# ML estimates (not first-principles results)

When Si–Al–Hf–O glass (19.1 at.% Si, 8.3 at.% Al, 7.3 at.% Hf and 65.3 at.% O) is calculated with ML-r2SCAN+rVV10 (remark: a learned potential made the glass), the mass density ρm is 3.82 g/cm³.
We ran ML-r2SCAN0 on Sr26BaO27 in Fm-3m and found that its formation energy is -2.95 eV atom⁻¹.